Surrogate-model predictions

Task: estimate the ML-HSE result for a gold–platinum defect pair (Au(Si)–Pt(Si)) in Si.
Answer: binding energy for Fermi level at the valence band maximum (energy cost of separating the pair) 1.16 eV